# Approximate values from a learned model for materials that may not exist (not calculations)

ML-r2SCAN meta-GGA run on HfSiO₄–InTa interface (remark: a learned potential made the glass) finished: unrelaxed work of separation = 0.32 J/m²
ML-r2SCAN+rVV10 run on Ta₂MoSeO₅ in Cm finished: elastic shear modulus = 61 GPa
ML-HSE06 + SOC run on junction between InGaN (In content 12.5%) and CdZnO (Cd content 12.5%), (0001) orientation, at the in-plane lattice constant of ZnO (remark: this method failed a lab check) finished: barrier height for electrons going from In₀.₁₂₅Ga₀.₈₇₅N to Cd₀.₁₂₅Zn₀.₈₇₅O = -0.31 eV
an ML model of a dielectric-dependent hybrid + SOC run on junction between CaTiO₃ and LaAlO₃, (001) orientation, at the in-plane lattice constant of SrTiO₃ (remark: this method failed a lab check) finished: barrier height for electrons going from CaTiO₃ to LaAlO₃ = 1.51 eV
ML-r2SCAN meta-GGA run on KNaTc₂O₆ in P4/mmm finished: bulk modulus B = 204 GPa
ML-r2SCAN+rVV10 run on Nd2CdGa2HgTe4S4 in P1 finished: m_h* = 0.77 m0
ML-r2SCAN meta-GGA run on AgBi4F13 in I-4 finished: average electron effective mass = 3.7 m0
ML-r2SCAN meta-GGA run on Pd₉Pt₂Au in P4/mmm finished: elastic shear modulus = 54 GPa
an ML model of a dielectric-dependent hybrid + SOC run on junction between SrSnO₃ and NaTaO₃, (001) orientation, at the in-plane lattice constant of NaTaO₃ (remark: this method failed a lab check) finished: barrier height for electrons going from SrSnO₃ to NaTaO₃ = -0.05 eV
ML-r2SCAN+rVV10 run on C26H39Cl2N2O4Sc in C2 finished: average electron effective mass = 17.1 m0
ML-r2SCAN+rVV10 run on Cr(110) coating on Ti-terminated Ti₂GaC(0001) (remark: this method failed a lab check) finished: interfacial work of separation = 4.51 J/m²
ML-r2SCAN+rVV10 run on amorphous silicon aluminum hafnium oxynitride (Si₀.₅₁Al₀.₃₃Hf₀.₁₆O₀.₈₆₁N₀.₆₄₉) (remark: a learned potential made the glass) finished: tensile modulus = 161 GPa
ML-r2SCAN with HSE06 band edges run on CuInSiS4 in I-4, Cd on Cu's site (remark: further charges may be stable) finished: (−/0) thermodynamic transition level above the valence band edge = 2.42 eV
ML-r2SCAN+rVV10 run on C₁₆H₂₆O₂S₂ in P1̄ finished: formation enthalpy = -0.17 eV atom⁻¹
ML-r2SCAN+rVV10 with HSE06 band edges run on HfSiS(001) (P4/nmm)/AlNbO₄(001) (C2/m) contact (remark: this method failed a lab check) finished: n-type SBH = 1.21 eV
ML-r2SCAN meta-GGA run on LiCd₂Zn₂AlS₆ in I4̄2d finished: r2SCAN high-frequency relative permittivity = 4.96